Learned estimates of DFT results for materials that may not exist (not simulated directly):

ML-r2SCAN+rVV10 run on Na2PaTe3 [C2/m], (021) surface finished: ionization energy = 3.76 eV
ML-HSE06 on a learned potential's paths run on ZrCoAs [F-43m], Zr migration by the vacancy mechanism, charge: 2, path: the easiest finished: migration barrier = 2.70 eV